{"compound": "monoclinic CeSi7O16", "space_group": "No. 5", "method": "ML-HSE06", "estimated band gap [eV]": 3.97}
{"compound": "rhombohedral Mn3Ti3S8 (manganese titanium sulfide)", "space_group": "No. 166", "method": "ML-HSE06", "estimated band gap [eV]": 0.03}
{"compound": "NaKCuP", "space_group": "Pnma", "method": "ML-HSE06", "estimated band gap [eV]": 1.61}
{"compound": "Na8OS3", "space_group": "I4/mmm", "method": "ML-HSE06", "estimated band gap [eV]": 3.28}
{"compound": "monoclinic Tl2GeS3", "space_group": "No. 12", "method": "ML-HSE06", "estimated band gap [eV]": 2.08}
{"compound": "rhombohedral YSc3V4O16 (yttrium scandium vanadium oxide)", "space_group": "No. 148", "method": "ML-GW (G0W0@r²SCAN)", "estimated band gap [eV]": 5.05}
{"compound": "rhombohedral Cd2V2Tl3Cs3Br18", "space_group": "No. 160", "method": "ML-HSE06", "estimated band gap [eV]": 1.63}
{"compound": "monoclinic V16Ni4CdZn3O48", "space_group": "No. 5", "method": "ML-HSE06", "estimated band gap [eV]": 3.73}
{"compound": "Li2LaMgGaF10", "space_group": "P-1", "method": "ML-HSE06", "estimated band gap [eV]": 9.24}
{"compound": "Ba3YRuO6", "space_group": "P-1", "method": "ML-HSEsol", "estimated band gap [eV]": 1.89}
{"compound": "monoclinic PdBiPb3SeS4", "space_group": "No. 8", "method": "ML-HSE06", "estimated band gap [eV]": 0.21}
{"compound": "triclinic IrTi7Ge8O16", "space_group": "No. 2", "method": "ML-HSE06", "estimated band gap [eV]": 0.04}
{"compound": "monoclinic SrFeS4 (strontium iron sulfide)", "space_group": "No. 14", "method": "ML-HSE06", "estimated band gap [eV]": 2.08}
{"compound": "BaCa2Mg6F18", "space_group": "P21", "method": "ML-HSE06", "estimated band gap [eV]": 9.38}
{"compound": "rhombohedral CaY6Nb6O18 (calcium yttrium niobium oxide)", "space_group": "No. 148", "method": "ML-HSE06", "estimated band gap [eV]": 1.89}
{"compound": "Y5Ga8", "space_group": "C2/c", "method": "ML-HSE06", "estimated band gap [eV]": 0.00}
{"compound": "CuCdNiTeO6", "space_group": "Ibca", "method": "ML-HSE06", "estimated band gap [eV]": 3.03}
{"compound": "monoclinic Ba6SeTe5", "space_group": "No. 12", "method": "ML-HSE06", "estimated band gap [eV]": 2.38}
{"compound": "orthorhombic Li-Co-Bi-Ru compound Li28CoBi4Ru3", "space_group": "No. 65", "method": "ML-HSE06", "estimated band gap [eV]": 0.00}
{"compound": "orthorhombic WMgBO4", "space_group": "No. 74", "method": "ML-HSE06", "estimated band gap [eV]": 2.68}
{"compound": "Ba4Zn12Co2O19", "space_group": "Cmmm", "method": "ML-HSE06", "estimated band gap [eV]": 2.70}
{"compound": "orthorhombic FrAm2Ta3O10 (francium americium tantalum oxide)", "space_group": "No. 51", "method": "ML-HSE06", "estimated band gap [eV]": 0.56}
{"compound": "BaHf4N6", "space_group": "Cmcm", "method": "ML-HSE06", "estimated band gap [eV]": 1.38}
{"compound": "tetragonal AgNdTe4 (silver neodymium telluride)", "space_group": "No. 125", "method": "ML-HSE06", "remark": "4f levels left out", "estimated band gap [eV]": 0.49}
{"compound": "Cs3GaH2F6", "space_group": "C2/c", "method": "ML-HSE06", "estimated band gap [eV]": 7.46}
{"compound": "triclinic Ba3NbO6 (barium niobium oxide)", "space_group": "No. 1", "method": "ML-HSE06", "estimated band gap [eV]": 2.16}
{"compound": "orthorhombic Sr2CO4", "space_group": "No. 62", "method": "ML-HSE06", "estimated band gap [eV]": 6.44}
{"compound": "orthorhombic InFHCl", "space_group": "No. 31", "method": "ML-HSE06+D3", "estimated band gap [eV]": 3.50}
{"compound": "cubic Rb2LiRhF6 (rubidium lithium rhodium fluoride)", "space_group": "No. 225", "method": "ML-HSE06", "estimated band gap [eV]": 4.44}
{"compound": "C8H10N4", "space_group": "P21/c", "method": "ML-HSE06", "estimated band gap [eV]": 4.09}
{"compound": "MgMnTi3O8", "space_group": "Pmn21", "method": "ML-GW (G0W0@r²SCAN)", "estimated band gap [eV]": 2.80}
{"compound": "monoclinic Ag8PbGa7O16 (silver lead gallium oxide)", "space_group": "No. 12", "method": "ML-HSE06", "estimated band gap [eV]": 0.06}